Properties predicted by machine learning (not first-principles results):

[ML-r2SCAN] K2LiAs3O9 (space group Pn-3): formation energy per atom = -1.6 eV atom⁻¹
[ML-r2SCAN] WIr on O-terminated diamond(111): specific interfacial energy = -2.1 J/m2